I4/mmm Sr2TiO4(110) on R-3m Bi2Te2S(0001) was studied in ML-r2SCAN+rVV10 (remark: this method failed a lab check), where its interface separation energy equals 0.32 J/m2. Within ML-r2SCAN+rVV10, Fm-3m Co2FeAl(100) on P63/mmc WSe2(0001) (remark: this method failed a lab check) is found to have an interface separation energy of 1.16 J/m2. Pnma K2SO4(100) on Pm-3m NbRh3(111) was studied in ML-r2SCAN+rVV10 (remark: this method failed a lab check), where its interface separation energy equals 0.82 J/m2. a CaS(100)/ScBO3(10-14) junction was studied in ML-r2SCAN+rVV10 (remark: this method failed a lab check), where its interface separation energy equals 0.71 J/m2. Within ML-r2SCAN+rVV10, P6/mmm NbAu2(10-11) on R-3m Cs2O(0001) (remark: this method failed a lab check) is found to have an interface separation energy of 0.59 J/m2. Within ML-r2SCAN+rVV10, P3121 IrGe4(0001) on Fddd TiSi2(111) (remark: this method failed a lab check) is found to have an interface separation energy of 2.25 J/m2. a monoclinic Al2O3(100)/CuInSe2(101) junction was studied in ML-r2SCAN+rVV10 (remark: this method failed a lab check), where its interface separation energy equals 0.27 J/m2. a ZnSe(110)/InGaP2(112) [zincblende (110)] junction was studied in ML-r2SCAN+rVV10 (remark: this method failed a lab check), where its interface separation energy equals 1.49 J/m2.